Q: What does ML-r2SCAN+rVV10 with HSE06 band edges give for Sb₂TeSe₂(0001) contacted by ZrSiS(001) (remark: this method failed a lab check)?
A: The n-SBH is 0.08 eV.

Q: What does ML-r2SCAN+rVV10 with HSE06 band edges give for CaNb₂O₆(010) contacted by Rh(111) (remark: this method failed a lab check)?
A: The n-SBH is 1.61 eV.

Task: estimate the ML-r2SCAN+rVV10 with HSE06 band edges result for Rb₂PtCl₆(111) contacted by CuAl(112̄) (remark: this method failed a lab check).
Answer: n-SBH 0.63 eV

Q: What does ML-r2SCAN+rVV10 with HSE06 band edges give for Pm-3m PrCd(100) on I4/mmm Se2ZrO4(001) (remark: this method failed a lab check; 4f levels left out)?
A: The n-SBH is 0.16 eV.

Q: What does ML-r2SCAN+rVV10 with HSE06 band edges give for BaSe₃(001) contacted by Ti₂AlC(0001) (remark: this method failed a lab check)?
A: The n-SBH is 0.56 eV.

Task: estimate the ML-r2SCAN+rVV10 with HSE06 band edges result for Bi₂Te₂Se(0001) contacted by CuAl₂(110) (remark: this method failed a lab check).
Answer: n-SBH -0.82 eV

Task: estimate the ML-r2SCAN+rVV10 with HSE06 band edges result for MgAl₂Se₄(0001) contacted by Nb₄O₅(201) (remark: this method failed a lab check).
Answer: n-SBH 0.04 eV

Q: What does ML-r2SCAN+rVV10 with HSE06 band edges give for Si₂N₂O(110) contacted by Ti₃AlC₂(0001) (remark: this method failed a lab check)?
A: The n-SBH is 2.89 eV.

Task: estimate the ML-r2SCAN+rVV10 with HSE06 band edges result for Nd₂S₃(100) contacted by NdTe(100) (remark: this method failed a lab check; 4f levels left out).
Answer: n-SBH -0.48 eV

Task: estimate the ML-r2SCAN+rVV10 with HSE06 band edges result for MgF₂(100) contacted by LaCd(110) (remark: this method failed a lab check).
Answer: n-SBH 1.87 eV

Task: estimate the ML-r2SCAN+rVV10 with HSE06 band edges result for GeSb₂Te₄(0001) contacted by Mg(0001), fit 2 (remark: this method failed a lab check).
Answer: n-SBH -0.17 eV

Q: What does ML-r2SCAN+rVV10 with HSE06 band edges give for Bi₂O₂Se(112) contacted by PtSi(011) (remark: this method failed a lab check)?
A: The n-SBH is -0.60 eV.

Task: estimate the ML-r2SCAN+rVV10 with HSE06 band edges result for Ge(111) contacted by Ti₅Al₂C₃(0001) (remark: this method failed a lab check).
Answer: n-SBH 0.59 eV

Q: What does ML-r2SCAN+rVV10 with HSE06 band edges give for CdO(100) contacted by CoSi(100), fit 2 (remark: this method failed a lab check)?
A: The n-SBH is -0.92 eV.

Task: estimate the ML-r2SCAN+rVV10 with HSE06 band edges result for Fddd TiSi2(111) on P63/mmc BN(0001), fit 2 (remark: this method failed a lab check).
Answer: n-SBH 3.23 eV

Task: estimate the ML-r2SCAN+rVV10 with HSE06 band edges result for Sr₄P₂O(001) contacted by Mg(0001), fit 3 (remark: this method failed a lab check).
Answer: n-SBH 0.35 eV